According to ML-r2SCAN+rVV10, triclinic HfZrO4 (001) [baddeleyite (001)] with a LaBi (100) overlayer (remark: this method failed a lab check) has a work of separation W_sep of 1.1 J m-2.